Crystal  Symmetry  System  Functional  Remark  Result
Fm-3m Au(111) on Fd-3m La2Hf2O7(110)  -  -  ML-r2SCAN+rVV10  this method failed a lab check  work of separation 0.62 J m⁻²
amorphous Ga–Sb–Te–S (13 at.% Ga, 16 at.% Sb, 17 at.% Te and 54 at.% S)  -  -  ML-r2SCAN+D3  a learned potential made the glass  energy of formation per atom -0.26 eV per atom
HAlO$_2$  R-3m  -  an ML model of an optimally tuned hybrid with spin-orbit coupling  -  estimated energy band gap 10.28 eV
WHfO$_4$  P-3m1  O vacancy, in the growth limit that most favours this defect  ML-r2SCAN with HSE06 band edges  further charges may be stable  formation energy for E$_F$ in the middle of the band gap 2.22 eV
ZnSn$_2$As$_2$(10-11) slab  R-3m  -  ML-r2SCAN+rVV10  -  WF 4.53 eV
amorphous In–As–Se (57 at.% In, 17 at.% As and 26 at.% Se)  -  -  ML-r2SCAN+rVV10  a learned potential made the glass  ΔE$_{form}$ -0.32 eV per atom
YZrAl$_6$(102) slab  P4/mmm  -  ML-r2SCAN  -  γ$_{surf}$ 1.40 J m⁻²
amorphous Fe–W–B–C (46 at.% Fe, 7 at.% W, 40 at.% B and 7 at.% C)  -  -  ML-r2SCAN  a learned potential made the glass  ΔE$_{form}$ 0.07 eV per atom
amorphous Ga–Si–As (44 at.% Ga, 9 at.% Si and 47 at.% As)  -  -  ML-r2SCAN+D3  a learned potential made the glass  energy of formation per atom -0.41 eV per atom
ZrW$_2$O$_8$  P2$_1$3  N dopant on an O site, in the growth limit that most favours this defect  ML-r2SCAN with HSE06 band edges  further charges may be stable  formation energy for E$_F$ in the middle of the band gap 3.06 eV
amorphous Bi–Te–S (48 at.% Bi, 20 at.% Te and 32 at.% S)  -  -  ML-r2SCAN+rVV10  a learned potential made the glass  ΔE$_{form}$ -0.19 eV per atom
PdSn on 6H-SiC(000-1)  -  -  ML-r2SCAN with HSE06 band edges  this method failed a lab check  electron barrier height 1.21 eV